ML-HSE predicts that cubic Sm3Fe5O12 [Ia-3d, No. 230] has a high-frequency dielectric constant of 4.67.
ML-r2SCAN+rVV10 predicts that IrGe4 (10-10) grown on InGaZnO4 (11-20) (remark: this method failed a lab check) has a work of separation (WoS) of 1.58 J/m2.
ML-r²SCAN predicts that hexagonal Ca5N3H [P63/mcm, No. 193] has an electron effective mass m* of 1.14 m0.
ML-r2SCAN+U and HSE06 gives rhombohedral MnZr(BO3)2 [R-3, No. 148] a high-frequency dielectric constant of 3.47.
ML-r2SCAN+rVV10 predicts that Cu (100) grown on P (010) (remark: this method failed a lab check) has a work of separation (WoS) of 1.49 J/m2.
ML-r2SCAN, quasi-harmonic to first order gives Al5As3 [Pnma] an α_V/3 at 300 K (r2SCAN) of 11.6 10⁻⁶/K.
ML-r2SCAN+rVV10 gives Os (0001) bonded to LaB6 (111) (remark: this method failed a lab check) an interfacial cleavage energy of 3.05 J/m2.
ML-r²SCAN predicts that monoclinic Na3Y4AgSe4Te4 [C2/m, No. 12] has an E_form of -1.66 eV/atom.
ML-r2SCAN+rVV10 gives FePt (001) grown on BaS3 (001) (remark: this method failed a lab check) a work of separation (WoS) of 3.04 J/m2.
ML-r2SCAN+rVV10 predicts that the (102) surface of CdBe3Te4 [I-42m] has an ionization potential (IP) of 5.59 eV.
ML-r²SCAN predicts that orthorhombic SrSn2O5(110) [Cmcm, No. 63] has an ionization potential (IP) of 6.01 eV.
ML-r²SCAN gives HfSn on c-BN(110) an areal energy density of the interface of 2.45 J/m2.
ML-r²SCAN gives orthorhombic V12CrSi3 [Pmmm, No. 47] an incompressibility of 196 GPa.
ML-r2SCAN with HSE06 band edges gives a Fe-for-Ga substitution (Fe_Ga) in cubic ordered Ga0.75Al0.25P [P-43m, No. 215] (remark: further charges may be stable) a (0/1-) charge transition level above the VBM of 1.00 eV.
ML-r²SCAN predicts that Ca2In on a Si (100) substrate has an areal energy density of the interface of 0.03 J/m2.
ML-r2SCAN+rVV10 predicts that monolayer WSSe (Se side down) on Cu(100) has a work of adhesion W_adh for rigid separation of 0.83 J/m2.
ML-HSE06 + spin-orbit coupling gives the junction between Zn0.4375Cd0.5625S0.5625Te0.4375 and InGaAs (In fraction 0.5625), pseudomorphic on In0.5Ga0.5As(001) (remark: this method failed a lab check) a ΔE_v (Zn0.4375Cd0.5625S0.5625Te0.4375 relative to In0.5625Ga0.4375As) of -0.42 eV.
ML-r2SCAN+rVV10 with HSE06 band edges predicts that Ba(110) on Na2O(110) (antifluorite structure) has a barrier height Φ_Bn of 0.01 eV.
ML-r2SCAN+rVV10 gives 2L-Sb2AsS2 (remark: this method failed a lab check) a reversible work of separation per unit interface area of 0.388 J/m2.
ML-r2SCAN and HSE06 gives rhombohedral Ca2LaTaO6 [R3, No. 146] a high-frequency dielectric constant of 3.76.
ML-r²SCAN gives Cd-doped Ni at 500 K a grain boundary segregation free energy of -0.74 eV.
ML-r2SCAN+rVV10 predicts that Ni (111) bonded to TiO2-ended SrTiO3 (001) (remark: this method failed a lab check) has an interfacial cleavage energy of 1.59 J/m2.
ML-r2SCAN+rVV10 gives amorphous Al55In45 oxide (remark: a learned potential made the glass) a Young modulus of 126 GPa.
ML-r2SCAN+U on a learned potential's paths gives Pu vacancy (Vac_Pu) diffusion in triclinic Bi6PuO12 [P-1, No. 2] (ion charge: 3, path: the easiest) a diffusion energy barrier of 2.84 eV.